# Properties predicted by machine learning for known or invented materials

formula	symmetry	case	theory	result
AsGdIr	P-6m2, #187	neutral V_Ir, Ir-rich chemical potentials	ML-r²SCAN	change of net moment 0.02 μB
Zn2(AsO4)(OH)	P1	-	ML-r2SCAN + SOC	conduction spin splitting 0.0 meV
Ni3P3V	Pmn21, #31	-	ML-r2SCAN+rVV10	interband ε2 (0.75 eV) 41.4
Ag3La2MgSi4	P-4m2, #115	-	ML-r²SCAN	interband ε2 (5 eV) 7.30